Machine-learning estimates, not calculations

| Crystal | Method | Work of separation W$_{sep}$ [J/m2] |
|---|---|---|
| P63/mcm Ti5Si3(10-10) on Fm-3m HgPo(110) | ML-estimated r²SCAN+rVV10 | 2.52 |
| P63mc PbI2(0001) [4H polytype] on F-43m InSb(111)A | ML-estimated r²SCAN+rVV10 | 0.26 |
| SrS$_2$(112) on Cu$_2$CdSnTe$_4$(001) | ML-estimated r²SCAN+rVV10 | 0.57 |
| Cr$_3$C(010) on Ru(0001) | ML-estimated r²SCAN+rVV10 | 6.27 |